Properties predicted by machine learning for known or invented materials (not first-principles results).

ML-DFT (r2SCAN) run on CoTiP2O8 (space group C2/m) finished: predicted E_gap = 1.06 eV
ML-r²SCAN+rVV10 run on SiBiTe2As4 (space group P212121) finished: predicted E_gap = 0.18 eV